Surrogate-model predictions

{"formula": "cubic Y2O3", "sg": "No. 206", "case": "Ca_Y-Se_O pair", "xc": "estimated HSE06 hybrid DFT", "remark": "shallow levels aren't counted", "charge-state transition level (+1/0) referenced to the VBM [eV]": 1.75}
{"formula": "wurtzite AlN", "case": "Mn_Al-Na_i pair", "xc": "ML-HSE06 hybrid DFT", "remark": "shallow levels aren't counted", "charge-state transition level (0/−1) referenced to the VBM [eV]": 5.56}
{"formula": "monoclinic HfO2", "sg": "No. 14", "case": "Be_i-H_i pair", "xc": "ML-predicted HSE06 hybrid DFT", "remark": "shallow levels aren't counted", "charge-state transition level (+1/−1) referenced to the VBM [eV]": 4.88}
{"formula": "rhombohedral perovskite LaAlO3", "case": "Li_Al-H_i pair", "xc": "ML-estimated HSE06 hybrid DFT", "remark": "shallow levels aren't counted", "charge-state transition level (+2/+1) referenced to the VBM [eV]": 0.27}
{"formula": "alpha-Al2O3", "case": "S_O-Zn_Al pair", "xc": "surrogate HSE06 hybrid DFT", "remark": "shallow levels aren't counted", "charge-state transition level (+1/0) referenced to the VBM [eV]": 2.07}
{"formula": "zinc-blende GaAs", "sg": "No. 216", "case": "Li_i-N_i pair", "xc": "ML-predicted HSE06 hybrid DFT", "remark": "shallow levels aren't counted", "charge-state transition level (+1/0) referenced to the VBM [eV]": 0.19}
{"formula": "alpha-quartz GeO2", "sg": "P3121", "case": "C on Ge's site next to N on O's site", "xc": "ML-HSE06 hybrid DFT", "remark": "shallow levels aren't counted", "charge-state transition level (+4/+3) referenced to the VBM [eV]": 0.1}
{"formula": "beta-Si3N4", "case": "Ga_Si-Sn_Si pair", "xc": "estimated HSE06 hybrid DFT", "remark": "shallow levels aren't counted", "charge-state transition level (−1/−3) referenced to the VBM [eV]": 4.68}
{"formula": "monoclinic ZrO2", "sg": "No. 14", "case": "C_O-Zn_Zr pair", "xc": "estimated HSE06 hybrid DFT", "remark": "shallow levels aren't counted", "charge-state transition level (+6/+4) referenced to the VBM [eV]": 0.26}
{"formula": "romarchite (SnO)", "case": "C_Sn-Zn_Sn pair", "xc": "ML-predicted HSE06 hybrid DFT", "remark": "shallow levels aren't counted", "charge-state transition level (+2/+1) referenced to the VBM [eV]": 0.06}
{"formula": "monoclinic Ga2O3", "case": "Ca_Ga-Mo_Ga pair", "xc": "ML-HSE06 hybrid DFT", "remark": "shallow levels aren't counted", "charge-state transition level (+2/+1) referenced to the VBM [eV]": 1.76}
{"formula": "C", "sg": "No. 227", "case": "Pd_C-W_C pair", "xc": "ML-estimated HSE06 hybrid DFT", "remark": "shallow levels aren't counted", "charge-state transition level (+1/0) referenced to the VBM [eV]": 2.15}
{"formula": "Si2N2O", "sg": "Cmc21", "case": "Al on Si's site next to interstitial F", "xc": "ML-estimated HSE06 hybrid DFT", "remark": "shallow levels aren't counted", "charge-state transition level (−2/−4) referenced to the VBM [eV]": 6.59}
{"formula": "diamond cubic Si", "sg": "Fd-3m", "case": "Ag on Si's site next to Ga on Si's site", "xc": "surrogate HSE06 hybrid DFT", "remark": "shallow levels aren't counted", "charge-state transition level (+1/0) referenced to the VBM [eV]": 0.12}
{"formula": "2H-WS2", "sg": "P63/mmc", "case": "As on S's site next to Cd on W's site", "xc": "estimated HSE06 hybrid DFT", "remark": "shallow levels aren't counted", "charge-state transition level (−1/−2) referenced to the VBM [eV]": 0.96}
{"formula": "wurtzite ZnO", "sg": "No. 186", "case": "Ag_Zn-Nb_Zn pair", "xc": "ML-estimated HSE06 hybrid DFT", "remark": "shallow levels aren't counted", "charge-state transition level (+2/+1) referenced to the VBM [eV]": 1.93}
{"formula": "HfSiO4", "sg": "I41/amd", "case": "W on Si's site next to Y on Hf's site", "xc": "estimated HSE06 hybrid DFT", "remark": "shallow levels aren't counted", "charge-state transition level (−3/−4) referenced to the VBM [eV]": 7.17}
{"formula": "2H-WSe2", "sg": "P63/mmc", "case": "Ba on W's site next to O on Se's site", "xc": "estimated HSE06 hybrid DFT", "remark": "shallow levels aren't counted", "charge-state transition level (+1/0) referenced to the VBM [eV]": 0.08}
{"formula": "4H-SiC", "case": "Ga_C-S_C pair", "xc": "ML-HSE06 hybrid DFT", "remark": "shallow levels aren't counted", "charge-state transition level (+1/0) referenced to the VBM [eV]": 2.96}
{"formula": "ceria (CeO2)", "sg": "No. 225", "case": "Ga_Ce-Cr_i pair", "xc": "ML-estimated HSE06 hybrid DFT", "remark": "shallow levels aren't counted", "charge-state transition level (+2/+1) referenced to the VBM [eV]": 2.06}
{"formula": "wurtzite BeO", "case": "B_Be-Cd_Be pair", "xc": "ML-predicted HSE06 hybrid DFT", "remark": "shallow levels aren't counted", "charge-state transition level (+2/+1) referenced to the VBM [eV]": 0.6}
{"formula": "wurtzite GaN", "sg": "P63mc", "case": "Fe on Ga's site next to Sb on Ga's site", "xc": "ML-estimated HSE06 hybrid DFT", "remark": "shallow levels aren't counted", "charge-state transition level (+2/+1) referenced to the VBM [eV]": 1.77}
{"formula": "cubic Sc2O3", "sg": "No. 206", "case": "Be_Sc-In_Sc pair", "xc": "ML-predicted HSE06 hybrid DFT", "remark": "shallow levels aren't counted", "charge-state transition level (−1/−3) referenced to the VBM [eV]": 5.47}